compound; space group; functional; ωp,min [eV]
MnCoGe; P3m1, trigonal; ML-r2SCAN; 2.67
SrAu3In2; Cmcm, orthorhombic; ML-r2SCAN; 3.55
Hf3GeP2; Immm, orthorhombic; ML-r2SCAN; 4.96
Nd2Cu6P3; P-62m, hexagonal; ML-r2SCAN; 2.61
CaY4Cu2GeAs4; I4/mmm, tetragonal; ML-r2SCAN; 1.40
Ba2Cu5Sn4Pt5; Immm, orthorhombic; ML-r2SCAN; 2.72
Ti4Zn7FeCu2Ni; P-6m2, hexagonal; ML-r2SCAN; 1.89
Ta24Co15Ag5W4; I41/a; ML-r2SCAN; 1.55